Rough figures, taken from calculations and perturbed at random.

Approximate DFT-r2SCAN | Br_i at the Si₀.₅Ge₀.₅/Ge(001) heterointerface (0.78×10¹⁴ cm⁻²) (remark: the alloy is an ordered stand-in) | segregation energy (from the interior of Si0.5Ge0.5) | about 0.05 eV
Here the segregation energy (from the interior of In0.5Ga0.5As) for Bi incorporated on As or P sites at the In₀.₅Ga₀.₅As/InP(001) heterojunction interface (0.72×10¹⁴ cm⁻²) is given by approximate DFT-r2SCAN as about 0.10 eV.
If you need the segregation energy (from the interior of Si) for the GaP/Si(001) heterojunction with Pb replacing an interfacial Si atom (1.69×10¹⁴ cm⁻²), approximate DFT-r2SCAN gives about -0.1 eV.
The entry for Zn in place of Si at the interface of GaP on Si(001) (0.84×10¹⁴ per cm²) records the approximate DFT-r2SCAN segregation energy (from the interior of Si) as -1.35 eV.
Entry for Cl_i at the Si₀.₅Ge₀.₅/Ge(001) heterointerface (1.55×10¹⁴ cm⁻²) (remark: the alloy is an ordered stand-in): approximate DFT-r2SCAN segregation energy (from the interior of Si0.5Ge0.5) = about 0.11 eV.
Using approximate DFT-r2SCAN, we find that the segregation energy (from the interior of Si) for S incorporated on Ge or Si sites at the boundary between the Si₀.₇₅Ge₀.₂₅ layer and the underlying Si(110) (1.19×10¹⁴ cm⁻²) (remark: the alloy is an ordered stand-in) is about -0.12 eV.
System: Li_i at the Si₀.₅Ge₀.₅/Si(111) heterointerface (0.65×10¹⁴ cm⁻²) (remark: the alloy is an ordered stand-in); functional: approximate DFT-r2SCAN; segregation energy (from the interior of Si0.5Ge0.5): 0.0 eV.
In the approximate DFT-r2SCAN description of the F interstitial at the interface between Ge and the Si(110) substrate (0.8×10¹⁴ cm⁻²), the segregation energy (from the interior of Si) is about 0.00 eV.
Our approximate DFT-r2SCAN estimate of the segregation energy (from the interior of In0.5Al0.5As) for Sc substituting for Al, Ga or In at the In₀.₅Al₀.₅As/In₀.₅Ga₀.₅As(001) interface (1.44×10¹⁴ cm⁻²) is -0.09 eV.
With approximate DFT-HSE06, the segregation energy (from the interior of Si0.5Ge0.5) for F_i at the Si₀.₅Ge₀.₅/Si(111) heterointerface (1.95×10¹⁴ cm⁻²) (remark: the alloy is an ordered stand-in) is -0.04 eV.
For a system consisting of Tl in place of Ge or Si at the interface of Ge on Si(111) (1.95×10¹⁴ per cm²), the approximate DFT-r2SCAN segregation energy (from the interior of Ge) is about 0.07 eV.
At the approximate DFT-HSE06 level, the segregation energy (from the interior of GaAs) for Bi in place of As at the interface of In0.25Ga0.75As on GaAs(001) (1.56×10¹⁴ per cm²) is about 0.03 eV.
With approximate DFT-r2SCAN, the segregation energy (from the interior of GaAs) for the Al₀.₂₅Ga₀.₇₅As/GaAs(001) heterojunction with an interfacial P_As defect (0.78×10¹⁴ cm⁻²) is about -0.05 eV.
[approximate DFT-r2SCAN] The segregation energy (from the interior of Al0.25Ga0.75As) for In incorporated on Al or Ga sites at the Al₀.₂₅Ga₀.₇₅As/GaAs(001) heterojunction interface (1.56×10¹⁴ cm⁻²) is about 0.0 eV.
Checked the approximate DFT-r2SCAN segregation energy (from the interior of Si) for Al in place of Si at the interface of GaP on Si(001) (0.84×10¹⁴ per cm²) and got -1.0 eV.
